Approximate values from a learned model.

Compound & Theory & W$_{ad}$ (unrelaxed) [J m⁻²] \\
\hline
monolayer PtS$_2$ contacted by ZrN(100) & ML-r2SCAN+rVV10 & 2.12 \\